| Formula | Space group | Theory | Remark | Result |
|---|---|---|---|---|
| Ti6VIr5 intermetallic | #65 | ML-r2SCAN | - | interband imaginary permittivity ε″ at 0.5 eV 52 |
| barium calcium oxide (Ba4CaO5) | #87 | ML-r2SCAN | - | Poisson coefficient 0.28 |
| EuMnOTe | #36 | ML-r2SCAN shifted to the HSE06 gap | - | RI at 589 nm 2.8 |
| Dy4O3Hf | #221 | ML-r2SCAN | - | interband imaginary permittivity ε″ at 1.5 eV 19 |
| CoAuAl2 intermetallic | #123 | ML-r2SCAN | - | volume-normalized absorption cross section of a small nanosphere in water (400–700 nm) 14 μm²/μm³ |
| C13H18ClHfO | Pm | ML-r2SCAN+rVV10 shifted to the HSE06 gap | - | Δn(589 nm) 0.13 |
| Sc6As2PSe3 | C2/m | ML-r2SCAN | - | magnetic moment per atom 0.00 μ_B/atom |
| a-(HfO2)0.517(SiO2)0.36(La2O3)0.124 | - | ML-r2SCAN+rVV10 | a learned potential made the glass | average bond length 2.11 Å |
| YNbPt6 intermetallic | #123 | ML-r2SCAN | - | g(EF) 0.15 per eV per atom |
| SrMg2V2Si4Ge2 | #12 | ML-r2SCAN | - | interband imaginary permittivity ε″ at 5 eV 12 |
| CrMn3 intermetallic | #8 | ML-r2SCAN | - | (ρλ)_max (worst transport axis) 38 ×10⁻¹⁶ Ω m² |
| Hf6MnSn2 intermetallic | #111 | ML-r2SCAN | - | visible light transmittance of a 10 nm film 26 % |